Machine-learning estimates, not calculations

film of NbP (001) on monoclinic ZrO2 (11-1); ML-r²SCAN+rVV10 (remark: this method failed a lab check: work of separation); work of separation 2.3 J/m²
film of SrTiO3 (100) on ZnAl2Se4 (100); ML-r²SCAN+rVV10; work of separation 0.4 J/m²
film of TaRu (110) on ZrN (100); ML-r²SCAN+rVV10; work of separation 3.5 J/m²
Fd-3m SrPd2(100) on Pnma Ir2Si(010); ML-r²SCAN+rVV10; work of separation 2.9 J/m²
film of Ni3Si (111) on Li2CeP2 (0001); ML-r²SCAN+rVV10 (remark: this method failed a lab check: work of separation); work of separation 1.4 J/m²
film of Ru (0001) on Ta2AlC (0001); ML-r²SCAN+rVV10; work of separation 6.1 J/m²
Pmmn RuB2(110) on R-3m CaCN2(11-20); ML-r²SCAN+rVV10 (remark: this method failed a lab check: work of separation); work of separation 1.4 J/m²
film of Mo (111) on Ag5SbS4 (010); ML-r²SCAN+rVV10 (remark: this method failed a lab check: work of separation); work of separation 3.2 J/m²
film of ZrRu (110) on InBr (010); ML-r²SCAN+rVV10 (remark: this method failed a lab check: work of separation); work of separation 1.6 J/m²
P4/mmm SrNb4O6(001) on P-62m TaN(11-20); ML-r²SCAN+rVV10; work of separation 1.9 J/m²
film of Bi2Ir2O7 (100) on Na4OI2 (001); ML-r²SCAN+rVV10 (remark: this method failed a lab check: work of separation); work of separation 0.3 J/m²
Ir(111) on Li2SiO3(100) (lithium metasilicate structure); ML-r²SCAN+rVV10 (remark: this method failed a lab check: a work of adhesion's change between two substrates); work of separation 0.6 J/m²